Estimates, from a fitted model

Update: LaNiWO ML-estimated thermal conductivity is 2.2 W/(m K). Update: Lu2Ti2PtO9 ML-estimated thermal conductivity is 1.8 W/(m K). Update: HEuTi2O6 ML-estimated thermal conductivity is 3.1 W/(m K). Update: Rb0.0594Pt0.9306Pd0.08Se2 ML-estimated thermal conductivity is 3.8 W/(m K). Update: P-3m1 Mo0.034Fe0.136ZrS2 ML-estimated thermal conductivity is 1.0 W/(m K). Update: MgSrO2 (R-3m, No. 166) ML-estimated thermal conductivity is 3.8 W/(m K). Update: GdNiSb ML-estimated thermal conductivity is 1.8 W/(m K). Update: SrPr2Te4 ML-estimated thermal conductivity is 1.7 W/(m K).